Estimated by a model fitted to DFT

{"compound": "β-SiC", "system": "1NN complex of the P_C substitutional defect with one Co atom in an interstitial position", "method": "ML-predicted HSE06", "fixed-charge binding energy (q = +1) [eV]": -0.43}
{"compound": "hafnon, HfSiO4", "system": "Y atom occupying a Hf site beside Ga at a Si site", "method": "ML-HSE06", "binding energy at E_F = the valence band's top [eV]": 0.4}
{"compound": "cubic Y2O3", "space_group": "Ia-3", "system": "complex of a C_O substitution and Cl at an O site", "method": "surrogate HSE06", "defect-pair binding energy for C_O(-2) + Cl_O(+1) → C_O–Cl_O(-1) [eV]": 1.15}
{"compound": "antiferrodistortive SrTiO3", "system": "interstitial Co beside a Sr vacancy", "method": "surrogate HSE06", "remark": "shallow levels aren't counted", "transition level below conduction band (-1/-2) [eV]": 0.14}
{"compound": "wurtzite GaN", "system": "Nb_Ga substitution next to oxygen on the nitrogen site", "method": "estimated HSE06", "remark": "shallow levels aren't counted", "+3/+2 level, VBM-referenced [eV]": 1.29}
{"compound": "w-AlN", "system": "complex of Si replacing an Al atom and interstitial Ni", "method": "ML-estimated HSE06", "pair binding energy (Si_Al(-1) + Ni_i(0) → Si_Al–Ni_i(-1)) [eV]": 1.32}
{"compound": "monoclinic ZrO2", "system": "N interstitial next to the Nb-on-Zr substitution", "method": "ML-estimated HSE06", "remark": "shallow levels aren't counted", "location of ε(-1/-2) above the valence band edge [eV]": 4.28}
{"compound": "β-Si3N4", "system": "In at a site normally held by Si adjacent to one C atom in place of a host N atom", "method": "estimated HSE06", "neutral complex dissociation energy [eV]": 1.69}
{"compound": "bixbyite In2O3", "system": "P atom occupying an In site beside Hf replacing an In atom", "method": "ML-HSE06", "reaction energy gain for Hf_In(+1) + P_In(0) → Hf_In–P_In(+1) [eV]": 0.37}
{"compound": "ferroelectric orthorhombic HfO2", "system": "As on Hf's site next to In on Hf's site", "method": "surrogate HSE06", "remark": "shallow levels aren't counted", "E_C − ε(0/-2) [eV]": 2.56}
{"compound": "TiO2", "space_group": "P42/mnm", "system": "Ge atom at an interstitial site in the +2 charge state, rutile", "method": "ML-predicted HSE06", "migration enthalpy [eV]": 0.91}
{"compound": "C", "space_group": "Fd-3m", "system": "Ga_C-O_C pair", "method": "ML-HSE06", "association energy for Ga_C(-1) + O_C(+1) → Ga_C–O_C(0) [eV]": 4.22}
{"compound": "quartz-type GeO2", "system": "Ag_Ge-S_O pair", "method": "ML-predicted HSE06", "remark": "shallow levels aren't counted", "+2/+1 charge-state transition energy above the VBM [eV]": 1.93}
{"compound": "crystalline InGaZnO4, with Ga and Zn ordered in rows", "system": "silicon substituting for indium beside calcium in place of one gallium atom", "method": "ML-HSE06", "binding energy (positive if they attract) (Fermi level at mid-gap) [eV]": 0.63}
{"compound": "corundum (Al2O3)", "system": "Cu on Al's site next to Se on O's site", "method": "ML-predicted HSE06", "complex binding energy for total charge +4 [eV]": 2.3}
{"compound": "litharge-type SnO", "system": "complex of C in place of one O atom and Na on the Sn site", "method": "ML-estimated HSE06", "remark": "shallow levels aren't counted", "thermodynamic charge transition level (+5/+4) from the valence band [eV]": 0.3}